{"compound": "strontium bismuth vanadium oxide (Sr2BiV3O11)", "space_group": "P-1, #2", "system": "(014) face", "method": "ML-DFT-r2SCAN", "surface energy [J/m²]": 0.50}
{"compound": "amorphous As33Te44S23", "method": "ML-DFT-HSE06", "remark": "a learned potential made the glass", "predicted gap without tail states [eV]": 1.59}